Within ML-r²SCAN with hybrid band edges, amorphous Nb0.8Hf0.2O2.4 on 4H-SiC (remark: a learned potential made the glass; this method failed a lab check) is found to have an electron barrier height of -0.13 eV.
the a-Al0.8Sr0.2O1.4–4H-SiC interface was studied in ML-r²SCAN with hybrid band edges (remark: a learned potential made the glass; this method failed a lab check), where its electron barrier height equals 0.86 eV.
amorphous Lu0.6Si0.4O1.03N0.44 on Si was studied in ML-r²SCAN with hybrid band edges (remark: a learned potential made the glass; this method failed a lab check), where its electron barrier height equals 1.75 eV.
the a-Ti0.8Zr0.2O2–GaN interface was studied in ML-r²SCAN with hybrid band edges (remark: a learned potential made the glass; this method failed a lab check), where its electron barrier height equals 0.67 eV.